Surrogate-model predictions

When the gold–gold complex (AuSi–AuSi) in Si is calculated with ML-estimated hybrid DFT (HSE06) (remark: shallow levels aren't counted), the (0/1+) donor level above the valence band is 0.07 eV.
When the yttrium–manganese complex (Y(Al)–Mn(i)) in α-Al2O3 [R-3c, #167] is calculated with ML-predicted hybrid DFT (HSE06) (remark: shallow levels aren't counted), the (1+/2+) double donor level above the valence band is 3.43 eV.
We ran ML-estimated hybrid DFT (HSE06) on the manganese–phosphorus complex (MnHf–PO) in orthorhombic HfO2 [Pca2_1, #29] (remark: shallow levels aren't counted) and found that its (4−/3−) transition level above the valence band is 5.15 eV.
When the iron–hafnium complex (FeGe–HfGe) in tetragonal GeO2 is calculated with ML-hybrid DFT (HSE06) (remark: shallow levels aren't counted), the (1+/2+) double donor level above the valence band is 0.11 eV.
We ran ML-predicted hybrid DFT (HSE06) on Zn on Y's site next to Zr on Y's site in cubic Y2O3 [Ia-3] (remark: shallow levels aren't counted) and found that its (0/1+) donor level above the valence band is 0.87 eV.
We ran estimated hybrid DFT (HSE06) on the carbon–selenium complex (CN–SeO) in orthorhombic Si2N2O [Cmc2_1, #36] (remark: shallow levels aren't counted) and found that its (1+/2+) double donor level above the valence band is 0.38 eV.
We ran ML-predicted hybrid DFT (HSE06) on Mg on Zr's site next to Na on Si's site in ZrSiO4 [I41/amd] (remark: shallow levels aren't counted) and found that its (5−/4−) transition level above the valence band is 3.49 eV.
When the silver–vacancy complex (AgZr–VZr) in monoclinic ZrO2 is calculated with ML-hybrid DFT (HSE06) (remark: shallow levels aren't counted), the (6−/5−) transition level above the valence band is 2.68 eV.
When the potassium–oxygen complex (K(Si)–O(i)) in low quartz (SiO2) is calculated with ML-predicted hybrid DFT (HSE06) (remark: shallow levels aren't counted), the (0/1+) donor level above the valence band is 1.46 eV.
We ran surrogate hybrid DFT (HSE06) on the cadmium–cobalt complex (Cd(Ga)–Co(i)) in GaN (remark: shallow levels aren't counted) and found that its (0/1+) donor level above the valence band is 1.91 eV.
We ran surrogate hybrid DFT (HSE06) on the gallium–manganese complex (Ga(O)–Mn(i)) in monoclinic ordered Hf0.5Zr0.5O2 [Pc, #7] (modeled as an ordered alloy) (remark: shallow levels aren't counted) and found that its (6+/7+) transition level above the valence band is 1.81 eV.
When the tungsten–zirconium complex (WHf–ZrSi) in zircon-type HfSiO4 is calculated with estimated hybrid DFT (HSE06) (remark: shallow levels aren't counted), the (2−/1−) double acceptor level above the valence band is 6.1 eV.